Ti2Tl2Cr2Au2O13 (P4/mbm) by ML-r²SCAN => predicted electronic band gap 0.23 eV
monoclinic Si2As2S5 (Cm, no. 8) by ML-r2SCAN+rVV10 => predicted electronic band gap 1.28 eV
CsCr3F9 (P6/mmm) by ML-r2SCAN+U => predicted electronic band gap 0.00 eV
tetragonal La2CaMgO (P4/mmm, no. 123) by ML-r²SCAN => predicted electronic band gap 0.00 eV
orthorhombic Ac7Pt5Tl (Cmcm, no. 63) by ML-r²SCAN => predicted electronic band gap 0.00 eV
monoclinic Na2TaAl2AsN6 (Cc, no. 9) by ML-r2SCAN+rVV10 => predicted electronic band gap 3.05 eV
orthorhombic Si4Se3S (Pmn21, no. 31) by ML-r2SCAN+rVV10 => predicted electronic band gap 0.08 eV
triclinic HfCO4 (P1, no. 1) by ML-r2SCAN+rVV10 => predicted electronic band gap 4.56 eV